* RuLiO2 (P63/mmc, #194): ML-r²SCAN direction-averaged coefficient of linear thermal expansion (CLTE) at 300 K 15.6 ×10⁻⁶ K⁻¹
* amorphous Sc71Si29 oxide: ML-r2SCAN+rVV10 (remark: a learned potential made the glass) mass density 3.39 g/cc
* Ti6Cs2O13 (C2/m, #12), Cs_Ti defect: ML-r2SCAN with HSE06 band edges (remark: further charges may be stable) (+/0) CTL above the VBM 1.25 eV
* SnCuF6 (C2/c, #15), T/K = 300: ML-r2SCAN+U k_L (no isotope scattering) 3.16 W/m·K
* Sc17FeSb6O36 (P1, #1): ML-HSE estimated energy band gap 2.79 eV
* HgCu2PbSeS3 (Cm, #8): ML-r²SCAN (remark: without LO-TO splitting) highest-frequency Γ mode without LO–TO splitting 295 cm^-1
* MgMn7O12 (Im-3): ML-r²SCAN estimated energy band gap 0.00 eV
* Al2Mg3Sr3Ge3B6O24 (P21, #4): ML-r²SCAN (remark: without LO-TO splitting) highest-frequency Γ mode without LO–TO splitting 1318 cm^-1